Estimated by a model fitted to DFT

Within ML-estimated HSE06, a Cu atom occupying an In site beside As at an In site in zinc-blende InP (F-43m) is found to have a binding energy (positive if they attract) (between neutral defects) of 1.99 eV.

A Cd_Hf substitution paired with P in place of one Hf atom in HfZrO4 (Pc) (an ordered alloy) was studied in ML-predicted HSE06 (remark: shallow levels aren't counted), where its position of the +3/+2 level above the VBM equals 0.28 eV.

Within ML-HSE06, interstitial chlorine beside niobium on the boron site in cubic BAs (F-43m) (remark: shallow levels aren't counted) is found to have an energy of the +2/+1 transition above the valence band top of 0.13 eV.

Within ML-predicted HSE06, As substituting for S paired with Ge at a Mo site in bulk 2H-MoS2 is found to have a binding energy (positive if they attract) (between neutral defects) of 0.47 eV.

Substitutional S on the O site adjacent to a single Sc atom replacing Be in wurtzite BeO was studied in surrogate HSE06, where its defect-pair binding energy for S_O(+1) + Sc_Be(+1) → S_O–Sc_Be(+2) equals -0.35 eV.

The +1 state of P on the O site paired with a O vacancy in hexagonal La2O3 was studied in surrogate r2SCAN, where its long-range migration barrier equals 1.72 eV.

Mg on the Ge site paired with P on the Ge site in diamond-cubic Ge was studied in surrogate HSE06, where its association energy for Mg_Ge(-2) + P_Ge(+1) → Mg_Ge–P_Ge(-1) equals 1.09 eV.

Within ML-r2SCAN, the -1 state of F_int in rutile TiO2 is found to have a kinetic barrier to long-range diffusion of 0.65 eV.

Within ML-estimated HSE06, the 1NN complex of the Cl interstitial with C substituting for O in θ-Al2O3 (C2/m) is found to have an energy released by the reaction C_O(-2) + Cl_i(-1) → C_O–Cl_i(-3) of -0.2 eV.

The Te_O substitutional defect paired with a single Sn atom replacing Ge at nearest-neighbour distance in quartz-type GeO2 was studied in estimated HSE06, where its fixed-charge binding energy for Sn_Ge(0) + Te_O(+1) → Sn_Ge–Te_O(+1) equals 0.37 eV.

One Al atom in place of a host C atom as a nearest neighbour of an extra Mn atom between lattice sites in diamond was studied in ML-estimated HSE06, where its binding energy (positive if they attract) (Al_C(0) + Mn_i(+2) → Al_C–Mn_i(+2)) equals 2.46 eV.

Al occupying one Mg site directly beside S on the O sublattice in MgO (Fm-3m) was studied in ML-HSE06, where its binding energy (positive if they attract) (Fermi level at the valence band's top) equals -0.75 eV.

The complex formed by the vanadium interstitial and a N substitutional on O in monoclinic zirconia (P2<sub>1</sub>/c) was studied in ML-predicted HSE06 (remark: shallow levels aren't counted), where its charge-state transition level (2+/+) referenced to the VBM equals 2.86 eV.

Within ML-estimated HSE06, the K_Si-V_Si complex in diamond cubic Si (remark: shallow levels aren't counted) is found to have a transition level above valence band (0/-1) of 0.74 eV.

Within estimated HSE06, Re on Ga's site next to interstitial K in wurtzite GaN (P63mc) is found to have an association energy for Re_Ga(+3) + K_i(+1) → Re_Ga–K_i(+4) of -1.33 eV.

Ta migration by the interstitial mechanism in GaAs (F-43m) (zinc-blende, charge +1) was studied in estimated r2SCAN, where its long-range migration barrier equals 1.64 eV.

Within ML-estimated HSE06, Ti on the Zn sublattice in the first coordination shell of the Cr_i defect in zinc-blende ZnS (F-43m) (remark: shallow levels aren't counted) is found to have an energy of the +4/+3 transition above the valence band top of 0.22 eV.

Within estimated r2SCAN, B(i) in charge state -1 in YF3 (orthorhombic) is found to have a migration enthalpy of 0.99 eV.

Within ML-HSE06, the oxygen vacancy paired with interstitial lithium in cubic Y2O3 is found to have a reaction energy gain for v_O(+1) + Li_i(+1) → v_O–Li_i(+2) of -0.24 eV.

Within ML-predicted HSE06, a nearest-neighbor pair of rhenium at a silicon site and carbon in place of one nitrogen atom in orthorhombic Si2N2O is found to have a binding energy of the complex formed via C_N(-1) + Re_Si(0) → C_N–Re_Si(-1) of 0.3 eV.

Interstitial Be, q = +2 in bixbyite Sc2O3 was studied in surrogate r2SCAN, where its long-range migration barrier equals 1.87 eV.

B atom at an interstitial site in the +1 charge state in rhombohedral LaAlO3 was studied in ML-predicted HSE06, where its migration barrier equals 1.53 eV.

Within ML-predicted HSE06, an extra Li atom between lattice sites with the F_i defect as its nearest neighbour in m-HfO2 (remark: shallow levels aren't counted) is found to have a transition level above valence band (0/-2) of 5.68 eV.

Within ML-HSE06, Fe on Zn's site next to Ga on Zn's site in InGaZnO4 (P2/m) (an ordered alloy) (remark: shallow levels aren't counted) is found to have a transition level above valence band (+2/+1) of 1.76 eV.

F at a site normally held by Si directly beside Sn occupying one Ge site in zinc-blende SiGe (F-43m) (an ordered alloy) was studied in surrogate HSE06, where its charge-neutral pair binding energy equals 0.74 eV.

S(i) in the -2 charge state in YOF (R-3m) (rhombohedral) was studied in ML-predicted r2SCAN, where its migration barrier equals 1.77 eV.

Ge_Sn bound to a nearest-neighbour Sn vacancy, q = -4 in rutile SnO2 was studied in ML-estimated r2SCAN, where its migration barrier equals 2.41 eV.

As on O's site next to Sn on Si's site in alpha-quartz SiO2 was studied in ML-estimated HSE06, where its pair binding energy (As_O(-1) + Sn_Si(-1) → As_O–Sn_Si(-2)) equals -0.41 eV.

Interstitial Mn atoms, q = 0 in 4H-SiC was studied in ML-estimated HSE06, where its diffusion barrier equals 2.5 eV.

The Si_Cd-Y_Cd complex in zinc-blende CdTe was studied in surrogate HSE06, where its charge-neutral pair binding energy equals 0.25 eV.

Within estimated r2SCAN, Be interstitial, q = 0 in BN (F-43m) (zinc-blende) is found to have a long-range migration barrier of 1.53 eV.

Within ML-estimated HSE06, substitutional Se on the S site as a nearest neighbour of the C interstitial in bulk 2H-WS2 (remark: shallow levels aren't counted) is found to have a +2/+1 ionization level above the VBM of 0.44 eV.